Surrogate-model predictions

* trigonal lanthanum oxide (01$\bar{1}$1) on a cubic lithium telluride (111) substrate: ML-r²SCAN+rVV10 W$_{sep}$ 0.7 J/m^2
* I4/mmm TiAl3(101) on P4/mmm NbIr(101): ML-r²SCAN+rVV10 W$_{sep}$ 4.1 J/m^2
* cubic silicon (110) on a trigonal praseodymium oxyselenide (01$\bar{1}$1) substrate: ML-r²SCAN+rVV10 W$_{sep}$ 1.42 J/m^2
* hexagonal lanthanum fluoride selenide (0001) on a hexagonal molybdenum diselenide (0001) substrate: ML-r²SCAN+rVV10 W$_{sep}$ 0.28 J/m^2
* tetragonal tin dioxide (100) on a monoclinic ditellurium pentoxide (100) substrate: ML-r²SCAN+rVV10 W$_{sep}$ 1.49 J/m^2
* rhombohedral potassium lutetium sulfide (10$\bar{1}$4) on a hexagonal lithium arsenide (10$\bar{1}$0) substrate: ML-r²SCAN+rVV10 W$_{sep}$ 0.56 J/m^2
* tetragonal CoGa$_3$ (001) on a tetragonal mercuric iodide (001) substrate: ML-r²SCAN+rVV10 (remark: this method failed a lab check: work of separation) W$_{sep}$ 0.82 J/m^2
* MgCu2-type HfMo$_2$ (111) on a trigonal CaO$_2$H$_2$ (0001) substrate: ML-r²SCAN+rVV10 (remark: this method failed a lab check: work of separation) W$_{sep}$ 1.4 J/m^2
* Fd-3m ZrMo2(111) on P6/mmm NbB2(0001): ML-r²SCAN+rVV10 W$_{sep}$ 6.78 J/m^2
* tetragonal pentatantalum trisilicide (110) on a trigonal silica (01$\bar{1}$1) substrate: ML-r²SCAN+rVV10 (remark: this method failed a lab check: work of separation) W$_{sep}$ 2.58 J/m^2
* Fm-3m Ag(111) on Im-3m K(110): ML-r²SCAN+rVV10 W$_{sep}$ 0.94 J/m^2
* hexagonal vanadium aluminum carbide (0001) on a hexagonal cadmium sulfide (0001)A substrate: ML-r²SCAN+rVV10 (remark: this method failed a lab check: work of separation) W$_{sep}$ 2.95 J/m^2
* orthorhombic copper cadmium germanium sulfide (010) on an orthorhombic CsCuO (010) substrate: ML-r²SCAN+rVV10 W$_{sep}$ 0.4 J/m^2
* hexagonal titanium (10$\bar{1}$0) on a cubic scandium monosulfide (100) substrate: ML-r²SCAN+rVV10 W$_{sep}$ 2.2 J/m^2
* inverse perovskite Ti$_3$InN (110) on a cubic FeNi$_3$ (110) substrate: ML-r²SCAN+rVV10 W$_{sep}$ 4.55 J/m^2
* ruthenium aluminide (110) in contact with niobium monoboride (010): ML-r²SCAN+rVV10 (remark: this method has passed no lab check, and failed one on pairs that react) W$_{sep}$ 4.52 J/m^2
* Na(110) on MoB2(10−14) (rhombohedral MoB2 structure): ML-r²SCAN+rVV10 (remark: this method has passed no lab check, and failed one on pairs that react) W$_{sep}$ 1.59 J/m^2
* orthorhombic sodium tetrafluoroaluminate (010) on a cubic carbon (100) substrate: ML-r²SCAN+rVV10 W$_{sep}$ 0.29 J/m^2
* cubic ScPd$_3$ (110) on an orthorhombic perovskite barium titanate (100) substrate: ML-r²SCAN+rVV10 (remark: this method failed a lab check: work of separation) W$_{sep}$ 2.09 J/m^2
* cubic tantalum carbide (100) on a tetragonal Nb$_4$N$_5$ (001) substrate: ML-r²SCAN+rVV10 W$_{sep}$ 3.55 J/m^2
* P-3m1 Sc2C(0001) on Pm-3m FeCo(110): ML-r²SCAN+rVV10 W$_{sep}$ 3.62 J/m^2
* rhombohedral PtTe (0001) on an orthorhombic Ba$_2$ZnSb$_2$ (110) substrate: ML-r²SCAN+rVV10 (remark: this method failed a lab check: work of separation) W$_{sep}$ 0.61 J/m^2
* silver (111) in contact with indium tantalate ($\bar{1}$11): ML-r²SCAN+rVV10 (remark: this method failed a lab check: a work of adhesion's change between two substrates) W$_{sep}$ 0.77 J/m^2
* trigonal Ti$_3$O (0001) on a zinc-blende boron nitride (100) substrate: ML-r²SCAN+rVV10 (remark: this method failed a lab check: work of separation) W$_{sep}$ 5.75 J/m^2
* P63/mmc Nb4AlC3(0001) on R-3m KDyS2(0001): ML-r²SCAN+rVV10 (remark: this method failed a lab check: work of separation) W$_{sep}$ 0.4 J/m^2
* tetragonal V$_3$B$_2$ (110) on a cubic indium phosphide (110) substrate: ML-r²SCAN+rVV10 (remark: this method failed a lab check: work of separation) W$_{sep}$ 3.2 J/m^2
* monoclinic tantalum triselenide (10$\bar{2}$) on a cubic rubidium hexachlorostannate (110) substrate: ML-r²SCAN+rVV10 (remark: this method failed a lab check: work of separation) W$_{sep}$ 0.25 J/m^2
* hexagonal YCu$_5$ (10$\bar{1}$0) on a hexagonal ruthenium (10$\bar{1}$0) substrate: ML-r²SCAN+rVV10 W$_{sep}$ 3.79 J/m^2
* Ibam V6Si5(010) on Fm-3m Ca(100): ML-r²SCAN+rVV10 W$_{sep}$ 2.07 J/m^2
* P63/mcm Ti5Si3(0001) on P63/mmc GaS(0001): ML-r²SCAN+rVV10 (remark: this method failed a lab check: work of separation) W$_{sep}$ 1 J/m^2
* Pmc21 AlInN2(010) [wurtzite (10-10)] on P-3m1 HfSe2(0001): ML-r²SCAN+rVV10 W$_{sep}$ 0.49 J/m^2
* sodium (110) in contact with tungsten disilicide (101): ML-r²SCAN+rVV10 (remark: this method has passed no lab check, and failed one on pairs that react) W$_{sep}$ 1.57 J/m^2